Mg3Sc7In4Ag22 in Pm-3 / ML-r²SCAN / density: 7.87 g/cm³
BaCa2As2 in P-3m1 / ML-GW (G0W0 from r²SCAN) / estimated band gap with spin-orbit coupling: 2.48 eV
Cr4SiS8 in F-43m, at a temperature of 300 K / ML-r²SCAN+rVV10 / median speed (heat carriers): 3.30 km/s
PdGa5 in I4/mcm / ML-r²SCAN / unscreened plasma energy of free electrons: 4.94 eV